Machine-learning estimates, not calculations

The (V_Si–Be_Si) defect complex in beta-Si₃N₄ was studied in ML-estimated hybrid DFT (HSE06), where its binding energy E_b (energy released on pairing) for (Be_Si-V_Si)• from Be_Si× + V_Si× + h⁺ equals 2.06 eV.